{"compound": "CdZr₂TeO₈", "space_group": "Cmmm, no. 65", "method": "ML-r²SCAN+U and HSE06", "refractive index (RI)": 2.0}
{"compound": "monoclinic Y₂MoO₆", "method": "ML-r²SCAN+U, of the electrons alone, at long wavelengths", "refractive index (RI)": 2.1}
{"compound": "InGa₃Ag₆Rh₂O₁₂", "space_group": "P3m1, no. 156", "method": "ML-r²SCAN, of the electrons alone, at long wavelengths", "refractive index (RI)": 2.6}
{"compound": "Y₂Hf₂O₅Se₂", "space_group": "I4/mmm, no. 139", "method": "ML-DFT-HSE06", "refractive index (RI)": 2.2}
{"compound": "Ba₃MnO₄", "space_group": "Pmn2₁, no. 31", "method": "ML-r²SCAN+U and HSE06", "refractive index (RI)": 1.9}
{"compound": "Cd₄Ga₆O₁₂Se", "space_group": "Pbam, no. 55", "method": "ML-DFT-r2SCAN", "refractive index (RI)": 2.0}
{"compound": "Li₂PtO₂", "space_group": "Immm, no. 71", "method": "ML-DFT-r2SCAN", "refractive index (RI)": 2.2}
{"compound": "Se₂Ti₄O₉F₂", "space_group": "C2, no. 5", "method": "ML-DFT-HSE06", "refractive index (RI)": 2.1}
{"compound": "Ba₆Sr₂La₄Tl₂O₁₇", "space_group": "I-4, no. 82", "method": "ML-DFT-HSE06", "refractive index (RI)": 2.0}
{"compound": "KAs₄N₇", "space_group": "Pnma, no. 62", "method": "ML-DFT-HSE06", "refractive index (RI)": 2.1}
{"compound": "Na₂Al₄O₇", "space_group": "P-3, no. 147", "method": "ML-DFT-HSE06", "refractive index (RI)": 1.65}
{"compound": "PoSn₃O₈", "space_group": "P3₂21, no. 154", "method": "ML-DFT-r2SCAN", "refractive index (RI)": 2.0}